# Approximate values from a learned model for known or invented materials

[ML-DFT (r2SCAN)] Li2WO4·H2O [Pna21]: effective hole mass = 13.9 m0
[ML-DFT (r2SCAN)] orthorhombic FeOScSe2 [Ccc2]: effective hole mass = 0.79 m0
[ML-r2SCAN+U] BeMoF5 [P21/c]: effective hole mass = 17.2 m0
[ML-DFT (r2SCAN)] rhombohedral Na8O6Pb [R-3]: effective hole mass = 12.0 m0
[ML-DFT (r2SCAN)] monoclinic GaO12SbTi4 [P2/m]: effective hole mass = 2.50 m0
[ML-DFT (r2SCAN)] orthorhombic AlLa5O26Te4Ti5 [Cmcm]: effective hole mass = 4.9 m0
[ML-r2SCAN+rVV10] orthorhombic Br2Ge3I4 [Fdd2]: effective hole mass = 1.33 m0
[ML-r2SCAN+rVV10] Ba2Ca4In2As5P [Cmm2]: effective hole mass = 0.50 m0
[ML-DFT (r2SCAN)] tetragonal O20P4RaY6 [P4/mbm]: effective hole mass = 6.1 m0
[ML-DFT (r2SCAN)] Am2CuSnO6 [P21/m]: effective hole mass = 4.8 m0
[ML-r2SCAN, without spin-orbit coupling, averaged at 300 K, over all directions] tetragonal MoO6Zn3 [P-42_1m]: mean hole effective mass m_h* = 2.84 m0
[ML-DFT (r2SCAN)] monoclinic Fr3K2O6U [C2/m]: effective hole mass = 3.05 m0
[ML-r2SCAN+U] triclinic Ni2O2·H2O [P-1]: effective hole mass = 3.22 m0
[ML-DFT (r2SCAN)] orthorhombic F5GaNi [Immm]: effective hole mass = 8.3 m0
[ML-r2SCAN+rVV10] orthorhombic Br2I4K2Os [Fmmm]: effective hole mass = 1.19 m0
[ML-r2SCAN+rVV10] triclinic Ga2S5Te [P1]: effective hole mass = 1.83 m0
[ML-r2SCAN, without spin-orbit coupling, averaged at 300 K, over all directions] Pb12Ti11TeO48 [P2/m]: mean hole effective mass m_h* = 2.88 m0
[ML-DFT (r2SCAN)] monoclinic BMgP3Sr2 [C2/m]: effective hole mass = 0.79 m0
[ML-r2SCAN+U] trigonal AgCoF6Ru [P-31c]: effective hole mass = 10.9 m0
[ML-DFT (r2SCAN)] hexagonal AuCs2O2Rb [P-62m]: effective hole mass = 4.7 m0
[ML-DFT (r2SCAN)] monoclinic AlC4N4Tl [P2_1/c]: effective hole mass = 5.0 m0
[ML-r2SCAN+rVV10] monoclinic Cd2K2Te3 [C2/c]: effective hole mass = 0.84 m0
[ML-r2SCAN+rVV10] C5H5Ag2Cl2NTe [P21/c]: effective hole mass = 2.79 m0
[ML-DFT (r2SCAN)] rhombohedral Cu4P10Sn [R3m]: effective hole mass = 0.59 m0
[ML-r2SCAN+rVV10] Cs2Y2Te3Se [P3m1]: effective hole mass = 0.64 m0
[ML-DFT (r2SCAN)] MgZn2Cd4Se7 [I-4]: effective hole mass = 0.84 m0
[ML-DFT (r2SCAN)] monoclinic Al2Bi3CsGe3O14 [Cm]: effective hole mass = 4.2 m0
[ML-r2SCAN+rVV10] orthorhombic InK4NaS4 [I222]: effective hole mass = 4.5 m0
[ML-r2SCAN+rVV10] triclinic AsGaS3Te [P1]: effective hole mass = 0.85 m0
[ML-r2SCAN+U] triclinic H3O18Th2V6 [P-1]: effective hole mass = 14.3 m0
[ML-r2SCAN+U] hexagonal F3MgNa [P6_3/mmc]: effective hole mass = 5.0 m0
[ML-DFT (r2SCAN)] C13H19NO2 [I-42m]: effective hole mass = 10.4 m0